# A fitted model's guesses for real and hypothetical materials (not simulated directly)

Crystal & Space group & Case & Functional & Work function Φ [eV] \\
\hline
GdSb2Si2(0001) surface & P-3m1 & - & ML-r2SCAN & 4.64 \\
praseodymium(III) nitride(111) surface & Fm-3m & - & ML-r2SCAN & 2.22 \\
Sc8Ti3MnC12(111) surface & C2/m & - & ML-r2SCAN & 3.34 \\
AcNi2Ge2 & C2/c & (110) surface & ML-r2SCAN & 2.70 \\
Pb7InTe8 & Fm-3m & (331) surface & ML-r²SCAN+rVV10 & 4.37 \\
Ba3Sn4Tl4(011) surface & Immm & - & ML-r2SCAN & 2.94 \\
Ge5O(310) surface & C2/c & - & ML-r2SCAN & 4.84 \\
PdCu4Au3(210) surface & Pmma & - & ML-PBEsol & 5.03 \\
Mg2TiPd8(001) surface & C2/m & - & ML-r2SCAN & 4.51 \\
Mg3PdIn(011) surface & Cmcm & - & ML-r2SCAN & 3.67 \\
Ti2FeNiIr2Ga2(102) surface & P-4m2 & - & ML-PBEsol & 4.37 \\
VIr(131) surface & Cmmm & - & ML-r2SCAN & 4.48 \\